According to ML-DFT (r2SCAN), triclinic Gd3Lu2V3Ge2O19 (P1, no. 1) (remark: without LO-TO splitting) has a highest zone-center phonon of 926 cm-1.

At the ML-DFT (r2SCAN) level, orthorhombic Ca3Be3FeAg12Sb6Ir3 (Pmm2, no. 25) shows a plasma frequency of 2.8 eV.